Estimates, from a fitted model

Li0.93Zn0.07Ge1.8Ga0.2N3 exhibits an ML-estimated band gap of 3.81 eV.
Cd4Te3Pb exhibits an ML-estimated band gap of 0.72 eV.
HoPt exhibits an ML-estimated shear modulus of 47 GPa.
ErSi6Se8 exhibits an ML-estimated average atomic volume of 24.7 Å³.